Estimates, from a fitted model

Columns: ML-estimated band gap [eV]; ML-estimated room-temperature thermal conductivity [W/(cm K)]; ML-estimated bulk modulus [GPa]; ML-estimated average atomic volume [Å³]
ordered Hf$_{0.5}$Ti$_{0.5}$S$_2$ = 1.04, 0.0411, 40.6, 20.7
Cu$_7$NiS$_5$I = 1.23, 0.0095, 70, 17.09
CdCsLaSe$_3$ = 2.74, 0.0073, 21.8, 33.3
K$_2$Rb$_2$NiRhCl$_9$ = 2.06, 0.0061, 17.9, 27.3
Sn$_{0.06}$Ca$_{0.94}$Se = 3.51, 0.0404, 53, 26.0
Sb$_{0.2}$As$_{0.8}$I$_3$ = 2.16, 0.00464, 9.9, 40.8
orthorhombic Fe$_{0.25}$Mn$_{0.75}$C$_2$N$_4$H$_2$ (Pnnm) = 3.66, 0.0313, 37.8, 11.83
orthorhombic RuGe$_2$ (Pnnm) = 0.43, 0.071, 168, 15.41